# Machine-learning estimates (not calculations)

With ML-DFT-r2SCAN, we obtain for CoLaP2Pd (P4/nmm) a predicted VBM–CBM gap of 0.00 eV.
Calculations on RbGaF4 (P213) with ML-DFT-r2SCAN yield a predicted VBM–CBM gap of 6.66 eV.
With ML-DFT-r2SCAN, we obtain for CMgN3Sc (R3m) a predicted VBM–CBM gap of 2.95 eV.
With ML-DFT-r2SCAN, we obtain for Mn3Sc2Zn3Zr (Amm2) a predicted VBM–CBM gap of 0.00 eV.
With ML-r²SCAN+rVV10, we obtain for CuSc2Ir2 (Immm) a predicted VBM–CBM gap of 0.00 eV.
Calculations on AuFeGe2La (P3m1) with ML-DFT-r2SCAN yield a predicted VBM–CBM gap of 0.00 eV.
With ML-r²SCAN+rVV10, we obtain for AsCsNi (P4/nmm) a predicted VBM–CBM gap of 0.00 eV.
With ML-DFT-PBEsol, we obtain for Fe2Ga3Mn4P2 (Pmmn) a predicted VBM–CBM gap of 0.00 eV.